{"formula": "monolayer ZrS2/RuAl (110)", "xc": "ML-r2SCAN+rVV10", "work of separation without relaxation [J/m^2]": 2.0}
{"formula": "trigonal ordered Ba0.5Sr0.5ZnOSe", "sg": "#156", "case": "V_{Sr}^0, Sr-rich limit", "xc": "ML-DFT-r2SCAN", "ΔEf [eV]": 8.0}
{"formula": "ErGaSe", "sg": "P63mc", "xc": "ML-DFT-r2SCAN", "bulk modulus K [GPa]": 71}
{"formula": "tetragonal ordered ZnTe0.5S0.5", "sg": "#122", "xc": "ML-DFT-r2SCAN", "directionally averaged lattice thermal conductivity κl at 300 K for a monoisotopic composition (Peierls–Boltzmann equation, r2SCAN) [W/mK]": 14}
{"formula": "rhombohedral Mg3WO6", "sg": "#148", "xc": "ML-DFT-r2SCAN", "r2SCAN high-frequency relative permittivity": 3.8}
{"formula": "amorphous SiO2/HfO2 with an oxide layer of 75% Mo and 25% Mg", "xc": "ML-DFT-r2SCAN", "remark": "a learned potential made the glass; this method failed a lab check; the HfO2 is largely crystalline", "threshold voltage shift [V]": -0.25}
{"formula": "orthorhombic RbYO2", "sg": "#19", "xc": "ML-DFT-r2SCAN", "bulk modulus K [GPa]": 60}
{"formula": "triclinic Ga2RuOS2", "sg": "#1", "xc": "ML-r2SCAN+rVV10", "estimated band gap [eV]": 0.1}
{"formula": "Te0.53Se0.37P0.1 glass", "xc": "ML-r2SCAN with HSE06's shift", "remark": "a learned potential made the glass; this method failed a lab check", "estimated optical gap E_opt from Tauc extrapolation [eV]": 0.7}
{"formula": "orthorhombic BaPb2Ti2S7", "sg": "#44", "xc": "ML-DFT-r2SCAN", "estimated band gap [eV]": 1.0}
{"formula": "orthorhombic LuAl4P5", "sg": "#44", "xc": "ML-DFT-r2SCAN", "G-modulus [GPa]": 42}
{"formula": "Bi2WO6", "sg": "Pca21", "xc": "ML-GW (G₀W₀@r2SCAN)", "estimated band gap [eV]": 3.7}